Values estimated by a neural network for known or invented materials (not first-principles results).

Mg8CoAg2 (space group C2/m)
functional: ML-DFT (r2SCAN)
spin polarization P of the electric current: 40 %

Co3Cr (space group I4/mmm)
functional: ML-DFT (r2SCAN)
spin polarization P of the electric current: -13 %

La3NiAu (space group C2/m)
functional: ML-DFT (r2SCAN)
spin polarization P of the electric current: 1 %

MoV12Sn3 (space group P4/mmm)
functional: ML-DFT (r2SCAN)
spin polarization P of the electric current: -4 %